{"formula": "β′-TaRu (101)/cubic carbon (100) interface", "xc": "ML-r2SCAN+rVV10", "remark": "this method failed a lab check", "interface separation energy [J/m²]": 5.1}
{"formula": "amorphous phosphorus zirconium lanthanum oxynitride (Zr/(P+Zr+La) = 0.4, La/(P+Zr+La) = 0.16, N/(N+O) = 0.2)", "xc": "ML-r2SCAN with HSE06's shift", "remark": "a learned potential made the glass; this method failed a lab check", "predicted optical band gap Eg from the Tauc plot [eV]": 4.3}